Properties predicted by machine learning for possibly hypothetical materials (not calculations)

We ran ML-DFT (r2SCAN) on tetragonal intermetallic Ti₂PdMg (P4/mmm) and found that its Re εr at 633 nm wavelength is -4.1.
We ran ML-r2SCAN+rVV10 on monoclinic intermetallic Sr₃Cd₂Bi₄ (C2/m) and found that its Re εr at 633 nm wavelength is 15.6.
We ran ML-DFT (r2SCAN) on cubic SrNbO₃ (strontium niobium oxide) (Pm3̄m) and found that its Re εr at 633 nm wavelength is -2.1.
When tetragonal La₂Pt₄Al₃Ge (lanthanum platinum aluminum germanide) (P4̄m2) is calculated with ML-DFT (r2SCAN), the Re εr at 633 nm wavelength is -6.2.
When hexagonal intermetallic MnZn₁₅ (P6̄m2) is calculated with ML-DFT (r2SCAN), the Re εr at 633 nm wavelength is -16.5.
We ran ML-r2SCAN+rVV10 on orthorhombic La₄Te₅As₆ (Fmmm) and found that its Re εr at 633 nm wavelength is 5.5.
When triclinic ZrIr₇N₁₆ (zirconium iridium nitride) (P1) is calculated with ML-DFT (r2SCAN), the Re εr at 633 nm wavelength is 10.4.
When tetragonal Co₂OCu (P4/mmm) is calculated with ML-DFT (r2SCAN), the Re εr at 633 nm wavelength is -0.9.
When hexagonal B₂Al (P6₃/mmc) is calculated with ML-DFT (r2SCAN), the Re εr at 633 nm wavelength is -5.3.
We ran ML-DFT (r2SCAN) on rhombohedral Sr₂Ti₂Bi₅As₅ (strontium titanium bismuth arsenide) (R3̄) and found that its Re εr at 633 nm wavelength is 9.3.
When rhombohedral Ca₂Ni₆SiB (R3̄m) is calculated with ML-DFT (r2SCAN), the Re εr at 633 nm wavelength is -6.4.
We ran ML-r2SCAN+rVV10 on V5Ni4P4 (I4/m) and found that its Re εr at 633 nm wavelength is 1.4.
When monoclinic intermetallic CaPtAl₁₁ (C2/m) is calculated with ML-DFT (r2SCAN), the Re εr at 633 nm wavelength is -26.5.
We ran ML-DFT (r2SCAN) on orthorhombic LaPd₂Se₅ (lanthanum palladium selenide) (Immm) and found that its Re εr at 633 nm wavelength is 4.6.
When tetragonal LaTi₄AlFeC₄ (I4̄m2) is calculated with ML-DFT (r2SCAN), the Re εr at 633 nm wavelength is 4.8.
When orthorhombic intermetallic LaMgGa (Pnma) is calculated with ML-DFT (r2SCAN), the Re εr at 633 nm wavelength is -0.9.
When Y6SnAs2S3 (C2/m) is calculated with ML-DFT (r2SCAN), the Re εr at 633 nm wavelength is 4.1.
When trigonal ScZr₃Sn₂C₂ (scandium zirconium tin carbide) (P3m1) is calculated with ML-DFT (r2SCAN), the Re εr at 633 nm wavelength is 3.6.
We ran ML-DFT (r2SCAN) on tetragonal CaLaZn₂Sb₄ (calcium lanthanum zinc antimonide) (P4/m) and found that its Re εr at 633 nm wavelength is 9.6.
When tetragonal intermetallic Co₄AgSn₅ (P4/mmm) is calculated with ML-DFT (r2SCAN), the Re εr at 633 nm wavelength is 3.3.
When rhombohedral intermetallic Mn₁₁Co₇Pd₃Au₆ (R3̄m) is calculated with ML-DFT (r2SCAN), the Re εr at 633 nm wavelength is -1.2.
We ran ML-DFT (r2SCAN) on Sc3Ir2Ag3 (P-62m) and found that its Re εr at 633 nm wavelength is -5.1.
When cubic intermetallic Zr₇Al₂₁Pd₆Au₂ (Im3̄) is calculated with ML-DFT (r2SCAN), the Re εr at 633 nm wavelength is 3.4.
We ran ML-DFT (r2SCAN) on tetragonal intermetallic CeHf₄MgNi₄ (P4/mbm) and found that its Re εr at 633 nm wavelength is -0.7.
When monoclinic PtAuSb (platinum gold antimonide) (C2/m) is calculated with ML-DFT (r2SCAN), the Re εr at 633 nm wavelength is -10.1.
We ran ML-DFT (r2SCAN) on tetragonal intermetallic Ti₂Pt₂Al (P4/mbm) and found that its Re εr at 633 nm wavelength is -2.0.
When KBa7Mg14Ga21 (P1) is calculated with ML-DFT (r2SCAN), the Re εr at 633 nm wavelength is -4.3.
When tetragonal intermetallic ZnMg₆Bi₄ (I4/mmm) is calculated with ML-r2SCAN+rVV10, the Re εr at 633 nm wavelength is 12.9.
When orthorhombic intermetallic SnCu₃Mo₄ (Pmmm) is calculated with ML-DFT (r2SCAN), the Re εr at 633 nm wavelength is 2.5.
We ran ML-DFT (r2SCAN) on trigonal Li₃Al₄Si₆ (lithium aluminum silicide) (P3̄m1) and found that its Re εr at 633 nm wavelength is 12.4.
We ran ML-DFT (r2SCAN) on Pt2Cu5Ga (Pbam) and found that its Re εr at 633 nm wavelength is -11.4.
When orthorhombic Y₂Si₃SnPd₆ (Cmce) is calculated with ML-DFT (r2SCAN), the Re εr at 633 nm wavelength is -3.0.